Estimates, from a fitted model

For each compound: ML-estimated lattice constant a [Å]; ML-estimated thermal conductivity [W/(m K)]
P4/mmm Cr0.8Pt5.2P | 3.942 13
P63/mmc DyNiZn2 | 5.699 22
Pm-3m LuBS3 | 6.51 2.7
P63/mmc CaSnP | 4.221 17
P4/mbm MnSc2Nb2Pb5 | 8.43 7.1
P-6 Pr2Mn3Cu9Ge7 | 8.01 9
P4/ncc VSiAs2O9 | 7.70 3.8
Im-3 NdCu3Cr4Te12 | 9.89 1.5